formula; symmetry; case; method; remark; result
film of Pt3Sn (111) on polar orthorhombic hafnia-structured ZrO2 (210); -; -; ML-r2SCAN+rVV10; this method failed a lab check; separation work 1.28 J m-2
AlxGa1−xP (x = 0.9375)/GaP heterojunction grown on Al0.1875Ga0.8125P(001); -; -; ML-HSE06 + SOC; this method failed a lab check; ΔEc (GaP relative to Al0.9375Ga0.0625P) 0.56 eV
Ag3Sb on AlGaAs2(001); -; -; ML-r2SCAN; -; interface energy E_int 0.67 J m-2
CuAs3P3Ir; R-3m; (10-14) surface; ML-r2SCAN+rVV10; -; workfunction 5.04 eV
amorphous C47H44B9 at 2.886 g/cm³; -; -; ML-r2SCAN+rVV10; a learned potential made the glass; formation energy 0.30 eV atom⁻¹
InMo3Se3; P6_3/m; -; ML-r2SCAN; -; K0 38.6 GPa
Ba3Nb2O8; R-3; oxygen-on-barium antisite (O_Ba); ML-r2SCAN with HSE06 band edges; further charges may be stable; charge-state transition level (0/+) referenced to the VBM 1.30 eV
P42/nmc Zn3P2(100) on Fd-3m Ge(110); -; -; ML-r2SCAN+rVV10 with HSE06 band edges; -; ΔEv (Zn3P2 relative to Ge) -0.52 eV
MnCu3Sn2Pt2; Amm2; -; ML-r2SCAN; -; free-carrier plasma frequency 4.62 eV
NaBiSiO5; P2_12_12_1; -; ML-DD-RSH-CAM with spin-orbit coupling; -; estimated Eg 4.20 eV
amorphous As8Ge25Ga7S60; -; -; ML-HSE06; a learned potential made the glass; estimated bandgap without tail states 2.66 eV
a-Ta0.9La0.1O1.75N0.44/GaN stack; -; -; ML-r2SCAN with hybrid band edges; "a learned potential made the glass; this method failed a lab check"; ΔEc (Ta0.9La0.1O1.75N0.44 relative to GaN) 0.88 eV
RaThN2(11-20) surface; P6_3/mmc; -; ML-r2SCAN; -; E_surf 0.66 J m-2
Hf3Rh5/Si (110) Schottky junction, with Ge segregated at the interface; -; -; ML-r2SCAN; -; interface energy E_int 0.23 J m-2
Hf3SiSn3O14; Cm; -; ML-HSE06; -; estimated Eg 4.11 eV
NaSnS; P-3m1; (0001) surface; ML-r2SCAN+rVV10; -; workfunction 2.76 eV
BaCaSnSb2; Cmc21; -; ML-r2SCAN+rVV10; -; free-carrier plasma frequency 1.05 eV
monolayer Bi2Se3 on Y(0001); -; -; ML-r2SCAN+rVV10 with HSE06 band edges; this method failed a lab check; Ec − EF at the interface -0.60 eV
LaCrSe3; Pnma; -; ML-r2SCAN, quasi-harmonic to first order; -; direction-averaged linear expansion coefficient αL(300 K) computed with the r2SCAN functional 12.0 ×10⁻⁶ K⁻¹
melt-quenched amorphous Hf0.59Si0.41OxNy (N/(N+O) = 0.28); -; -; ML-r2SCAN+rVV10; a learned potential made the glass; Young's modulus (Y) 136 GPa
melt-quenched amorphous Te74Cr23Ga3; -; -; ML-r2SCAN+rVV10; a learned potential made the glass; mass density ρm 5.59 g/cm³
P4mm BaTiO3(100) on R3m KBrO3(11-20); -; -; ML-r2SCAN+rVV10 with HSE06 band edges; -; ΔEv (BaTiO3 relative to KBrO3) 0.99 eV
La3NdTe6; Cmc2_1; -; ML-r2SCAN; -; high-frequency dielectric constant 8.1
single-layer MoS2 supported on CoSi2 (110); -; -; ML-r2SCAN+rVV10 with HSE06 band edges; this method failed a lab check; Ec − EF at the interface 0.58 eV
melt-quenched amorphous Ti0.4Si0.38Zr0.22OxNy (N/(N+O) = 0.11); -; -; ML-r2SCAN+rVV10; a learned potential made the glass; Young's modulus (Y) 109 GPa
SrCS2; R-3m; nitrogen-on-sulfur substitution (N_S); ML-r2SCAN with HSE06 band edges; further charges may be stable; charge-state transition level (-/0) referenced to the VBM 1.68 eV
La4Al10Ga3Pt3; P-6m2; -; ML-r2SCAN; -; estimated Eg 0.00 eV
La3Zn4Ga4; Immm; -; ML-r2SCAN; -; estimated Eg 0.00 eV
amorphous Ta43Ti37La20 oxide; -; -; ML-r2SCAN+rVV10; a learned potential made the glass; Young's modulus (Y) 96 GPa
Y3Ag2Au; P-3m1; -; ML-r2SCAN; -; estimated Eg 0.00 eV
Al5C3N; P6_3mc; sulfur-on-nitrogen substitution (S_N); ML-HSE06; further charges may be stable; charge-state transition level (0/+) referenced to the VBM 1.64 eV
Th2Al3P(102) surface; Pmm2; -; ML-r2SCAN; -; E_surf 1.21 J m-2